Approximate values from a learned model for possibly hypothetical materials (not first-principles results)

Calculations on the Zn_Ti–Ti_Zn double antisite in ZnTi₃C₄ in Pm3̄m (charge: 0) with ML-DFT (r2SCAN) yield a defect formation energy E_form of a closely spaced antisite pair of 1.40 eV.

With ML-RPBE, we obtain for the (101) surface of MnGe in Pnma an E_ads(O) from RPBE of -0.14 eV.

Calculations on Al₃₇Cu₂Fe₁₂ in Cm with ML-DFT (r2SCAN) yield a ħω_p of 1.49 eV.

With ML-r²SCAN with HSE06 band edges, we obtain for hydrogen at an interstitial site in Ga₃AgAs₂Se₂ in P4̄m2 (optimal growth conditions for forming the defect) (remark: further charges may be stable) a defect formation energy at mid-gap of 1.52 eV.

With an ML model of a dielectric-dependent hybrid with spin–orbit coupling, we obtain for PbTiO3/SrSn0.75Ti0.25O3 on Ba0.5Pb0.5Sn0.5Ti0.5O3(001) (remark: this method failed a lab check) a CBM of the second layer relative to the first layer of 1.27 eV.

Calculations on the (11̄1) facet of CuSiO in P1 with ML-DFT (r2SCAN) yield an E_vac − EF of 4.80 eV.

With ML-hybrid DFT (HSE06), we obtain for CoCs₃Br₅ in I4/mcm an optical dielectric constant of 2.86.

Calculations on a-Si₀.₉Al₀.₁O₁.₀₆N₀.₅₉ with ML-DFT (r2SCAN) (remark: a learned potential made the glass) yield an energy of formation (E_form) of -2.15 eV atom⁻¹.

Calculations on the cadmium selenide/HgCdSe (Hg fraction 0.0625) interface (substrate: ZnTe(001)) with ML-HSE06 with spin–orbit coupling (remark: this method failed a lab check) yield a VBM of the first layer relative to the second layer of -0.04 eV.

With ML-DFT (r2SCAN), we obtain for Ca₂In on top of gallium nitride (0001) an interface energy per unit area of 0.73 J/m².

Calculations on a-SiO₂-SrO-Al₂O₃ (molar ratio 63.8:29.8:6.4) with ML-r²SCAN+rVV10 (remark: a learned potential made the glass) yield a formation energy relative to the pure elements of -3.15 eV atom⁻¹.

With ML-DFT (r2SCAN), we obtain for As in Ta at 600 K a free energy change per solute atom on segregation from the bulk to grain boundaries of -1.44 eV.